Estimated by a model fitted to DFT

compound; theory; remark; work of separation [J/m2]
Ti₂GaN (101̄1) (P6₃/mmc)/Ti₄O₅ (001) (I4/m) junction; ML-r²SCAN+rVV10; -; 2.2
diplatinum silicide (112) (I4/mmm)/RbTmO₂ (101̄1) (R3̄m) junction; ML-r²SCAN+rVV10; this method failed a lab check: work of separation; 0.8
SrAu₂O₄ (112) (I4₁/a)/BaMg₂P₂ (101̄1) (P3̄m1) junction; ML-r²SCAN+rVV10; -; 2.4
lanthanum (111) on M′-fergusonite-type yttrium tantalate (010); ML-r²SCAN+rVV10; this method failed a lab check: a work of adhesion's change between two substrates; 1.2
LaPd₃ (100) (Pm3̄m)/tantalum disulfide (0001) (P6₃/mmc) junction; ML-r²SCAN+rVV10; -; 2.1
YbPd (111) (Pm3̄m)/iron diphosphide (101) (Pnnm) junction; ML-r²SCAN+rVV10; this method failed a lab check: work of separation; 2.9
niobium phosphide (101) (I4₁md)/germanium (110) (Fd3̄m) junction; ML-r²SCAN+rVV10; this method failed a lab check: work of separation; 2.1
iridium (100) (Fm3̄m)/TlErS₂ (0001) (R3̄m) junction; ML-r²SCAN+rVV10; this method failed a lab check: work of separation; 1.1
Y₂BiO₂ (001) (I4/mmm)/VIr₃ (100) (Pm3̄m) junction; ML-r²SCAN+rVV10; -; 3.9
thallium bismuth telluride (0001) (R3̄m)/lead iodide (0001) (P6₃mc) [4H polytype] junction; ML-r²SCAN+rVV10; -; 0.2
strontium selenide (100) (Fm3̄m)/arsenic trisulfide (010) (P2₁/c) junction; ML-r²SCAN+rVV10; -; 0.4
P6/mmm NdGa2(10-12) on Fd-3m ZnGa2O4(100); ML-r²SCAN+rVV10; this method failed a lab check: work of separation; 3
P21/m HfS3(001) on R-3m RbLaO2(10-14); ML-r²SCAN+rVV10; -; 0.5
SrCaGe (100) (Pnma)/dicalcium germanide (100) (Pnma) junction; ML-r²SCAN+rVV10; -; 1.5
potassium niobate (100) (Amm2)/palladium diselenide (001) (Pbca) junction; ML-r²SCAN+rVV10; -; 0.3
strontium (101̄1) (P6₃/mmc)/LaPb₃ (110) (Pm3̄m) junction; ML-r²SCAN+rVV10; -; 1.5